ML estimates for materials that may not exist (not simulated directly).

Calculations on Ta2Mn4Al5In5 [P-3m1] with ML-r²SCAN yield a compression modulus of 85 GPa.

With ML-r²SCAN, we obtain for Ca5In2Ti5O18 [P21/m] a compression modulus of 174 GPa.